# Approximate values from a learned model for known or invented materials

ML-r2SCAN+rVV10 run on Cs2SnAs2 (Ibam), (130) surface, from the bulk band edges finished: ionization energy = 2.43 eV
ML-r²SCAN run on amorphous SiO2/HfO2 with an oxide layer of 50% Gd and 50% Ta (remark: a learned potential made the glass; this method failed a lab check; the HfO2 is largely crystalline) finished: shift in threshold voltage = -0.209 V
ML-r2SCAN+rVV10 on a learned potential's paths run on tetragonal AgCd2AlS4 (#82), Ag(i) migration, ion charge: 3, path: the easiest finished: migration energy barrier = 0.18 eV
ML-r2SCAN+rVV10 run on film of trigonal CaCd2As2(0001) on hexagonal BN(0001) (remark: this method failed a lab check) finished: work of separation (WoS) = 0.37 J/m^2
ML-r2SCAN+rVV10 run on single-layer arsenene contacted by Nb(110) finished: work of separation without relaxation = 2.81 J/m^2
ML-HSE06+SOC run on In0.375Ga0.625As0.6875Sb0.3125/AlAs on InAs(001) (remark: this method failed a lab check) finished: Ec(AlAs) - Ec(In0.375Ga0.625As0.6875Sb0.3125) = 0.56 eV
ML-HSE06+SOC run on interface of InP0.8125As0.1875 with Hg0.4375Zn0.5625S0.4375Se0.4375Te0.125, (001) orientation, at the in-plane lattice constant of In0.6875Ga0.3125As (remark: this method failed a lab check) finished: Ec(Hg0.4375Zn0.5625S0.4375Se0.4375Te0.125) - Ec(InAs0.1875P0.8125) = -0.31 eV
ML-r2SCAN+rVV10 with HSE06 band edges run on CuPd(110) on BaF2(111) (fluorite structure) finished: Ec − EF at the interface = 3.82 eV